Estimates for ideal, clean interfaces

* P21/m TiS3(101) on P21/m HfS3(001): ML-r2SCAN+rVV10 work of separation 0.26 J/m²
* TaAs2(20-1) with a ScPt3(100) overlayer: ML-r2SCAN+rVV10 work of separation 3.01 J/m²
* P63/mmc Zr2N2S(0001) on P4/nmm AcOBr(001): ML-r2SCAN+rVV10 work of separation 0.28 J/m²
* NiAl(110) on Ca-ended CaTiO3(010) (orthorhombic perovskite structure): ML-r2SCAN+rVV10 (remark: this method failed a lab check: a work of adhesion's change between two substrates) work of separation 0.98 J/m²
* Rh(111) on LaInO3(100) (orthorhombic perovskite structure): ML-r2SCAN+rVV10 (remark: this method failed a lab check: a work of adhesion's change between two substrates) work of separation 1.87 J/m²
* CaAgAs(10-10) with a LiZn(111) overlayer: ML-r2SCAN+rVV10 (remark: this method failed a lab check: work of separation) work of separation 1.95 J/m²
* Cu2CdGeTe4(103) with a Pt(100) overlayer: ML-r2SCAN+rVV10 (remark: this method failed a lab check: work of separation) work of separation 2.75 J/m²
* ZnSnP2(110) with a KO(110) overlayer: ML-r2SCAN+rVV10 work of separation 0.69 J/m²
* Pb-ended tetragonal perovskite-type PbTiO3(100)–Co(0001) interface: ML-r2SCAN+rVV10 (remark: this method failed a lab check: a work of adhesion's change between two substrates) work of separation 0.98 J/m²
* BaMoO4(001) with a Ti(10-11) overlayer: ML-r2SCAN+rVV10 (remark: this method failed a lab check: work of separation) work of separation 2.47 J/m²
* Nb3Se4(10-10) with an Al(111) overlayer: ML-r2SCAN+rVV10 work of separation 1.38 J/m²
* Hf5Al3N(10-10) with a ZrRh3(100) overlayer: ML-r2SCAN+rVV10 work of separation 5.51 J/m²
* Pm-3m NdCd(100) on I41/amd Sn(110): ML-r2SCAN+rVV10 work of separation 2.23 J/m²
* Gd3BiO3(100) with a CsF(100) overlayer: ML-r2SCAN+rVV10 work of separation 0.76 J/m²
* TeO3(01-12) with a CoSn2(101) overlayer: ML-r2SCAN+rVV10 (remark: this method failed a lab check: work of separation) work of separation 2.49 J/m²
* Re(0001) on LaInO3(010) (orthorhombic perovskite structure): ML-r2SCAN+rVV10 (remark: this method failed a lab check: a work of adhesion's change between two substrates) work of separation 2.52 J/m²
* Ca2Ga2O5(010) with a RbI(110) overlayer: ML-r2SCAN+rVV10 work of separation 0.57 J/m²
* WS2(0001) with an Ir(100) overlayer: ML-r2SCAN+rVV10 (remark: this method failed a lab check: work of separation) work of separation 1.66 J/m²
* IrGe4(0001) with a Cr3Si(110) overlayer: ML-r2SCAN+rVV10 work of separation 4.42 J/m²
* ZnCl2(100) with an Al(110) overlayer: ML-r2SCAN+rVV10 (remark: this method failed a lab check: work of separation) work of separation 0.74 J/m²
* P63/mmc Tc(10-10) on Pnma Cr3C2(001): ML-r2SCAN+rVV10 work of separation 5.37 J/m²
* P63/mmc Cd(10-11) on Pm-3m TbHg(100): ML-r2SCAN+rVV10 work of separation 2.21 J/m²
* RbSmO2(10-14) with a Ni(110) overlayer: ML-r2SCAN+rVV10 (remark: this method failed a lab check: work of separation) work of separation 1.53 J/m²
* B6P(10-11) with a BaS(100) overlayer: ML-r2SCAN+rVV10 work of separation 0.99 J/m²
* LiH(100) with a BaZnOS(010) overlayer: ML-r2SCAN+rVV10 work of separation 0.28 J/m²
* Pm-3m CoGa(110) on I-42d CuInS2(110): ML-r2SCAN+rVV10 (remark: this method failed a lab check: work of separation) work of separation 1.16 J/m²
* Ba2ZnBi2(010) with a Ca4As2O(001) overlayer: ML-r2SCAN+rVV10 work of separation 0.52 J/m²
* P4/mmm TiAlN2(110) [rock salt (100)] on P63/mcm Y5Si3(10-10): ML-r2SCAN+rVV10 work of separation 1.67 J/m²
* Ru(0001) on B-ended MoB2(0001) (rhombohedral MoB2 structure): ML-r2SCAN+rVV10 (remark: this method has passed no lab check, and failed one on pairs that react) work of separation 4.65 J/m²
* Sr2Sn(100) with a Ta2N(10-10) overlayer: ML-r2SCAN+rVV10 (remark: this method failed a lab check: work of separation) work of separation 1.9 J/m²
* Cs2TeBr6(111) with a BaAgP(0001) overlayer: ML-r2SCAN+rVV10 work of separation 0.77 J/m²
* Si-ended caesium chloride-type RuSi(111)–Li(110) interface: ML-r2SCAN+rVV10 (remark: this method has passed no lab check, and failed one on pairs that react) work of separation 2.54 J/m²